Estimates for ideal, clean interfaces

Task: estimate the estimated r²SCAN+rVV10 result for ytterbium(100) on a chromium monoboride (111) substrate.
Answer: ideal work of separation 2.6 J/m2

Q: What does estimated r²SCAN+rVV10 give for antimony(0001) on a La$_{2}$Pd$_{2}$O$_{5}$(100) substrate (remark: this method failed a lab check: work of separation)?
A: The ideal work of separation is 0.6 J/m2.

Q: What does estimated r²SCAN+rVV10 give for CdZnTe$_{2}$(001) [zincblende (100)] on a sodium iodide (100) substrate?
A: The ideal work of separation is 0.4 J/m2.

Task: estimate the estimated r²SCAN+rVV10 result for LaPd$_{3}$(111) on a BiTi$_{8}$O$_{7}$(010) substrate.
Answer: ideal work of separation 2 J/m2

Task: estimate the estimated r²SCAN+rVV10 result for I4/mmm ZrAl3(101) on F-43m VFeSb(110) (remark: this method failed a lab check: work of separation).
Answer: ideal work of separation 2.8 J/m2

Q: What does estimated r²SCAN+rVV10 give for Zr$_{3}$AlN(001) on a strontium yttrium oxide (100) substrate (remark: this method failed a lab check: work of separation)?
A: The ideal work of separation is 1.6 J/m2.

Q: What does estimated r²SCAN+rVV10 give for gold(001) on magnesium tungstate (−111) (wolframite type) (remark: this method failed a lab check: a work of adhesion's change between two substrates)?
A: The ideal work of separation is 0.6 J/m2.

Q: What does estimated r²SCAN+rVV10 give for tantalum triselenide (001) on a beryllium sulfide (110) substrate (remark: this method failed a lab check: work of separation)?
A: The ideal work of separation is 0.3 J/m2.

Q: What does estimated r²SCAN+rVV10 give for P42/n Nb3Si(100) on P63/mmc Zn(0001)?
A: The ideal work of separation is 2.9 J/m2.

Task: estimate the estimated r²SCAN+rVV10 result for TmAu(100) on a chromia(0001) substrate (remark: this method failed a lab check: work of separation).
Answer: ideal work of separation 3.2 J/m2

Task: estimate the estimated r²SCAN+rVV10 result for Fm-3m TaC(100) on Fm-3m Co2FeAl(110).
Answer: ideal work of separation 2.7 J/m2

Task: estimate the estimated r²SCAN+rVV10 result for R-3m PtCoO2(01-12) on I41/amd LuVO4(110) (remark: this method failed a lab check: work of separation).
Answer: ideal work of separation 1.1 J/m2

Q: What does estimated r²SCAN+rVV10 give for LaZn(110) on a HfPdSn(110) substrate (remark: this method failed a lab check: work of separation)?
A: The ideal work of separation is 2.6 J/m2.

Task: estimate the estimated r²SCAN+rVV10 result for cuprous oxide (111) on a sodium antimonide (0001) substrate.
Answer: ideal work of separation 1.1 J/m2

Task: estimate the estimated r²SCAN+rVV10 result for NdCd(100) on an osmium(0001) substrate.
Answer: ideal work of separation 3.6 J/m2

Task: estimate the estimated r²SCAN+rVV10 result for rubidium auride (110) on a barium calcium tungstate (101) substrate.
Answer: ideal work of separation 1 J/m2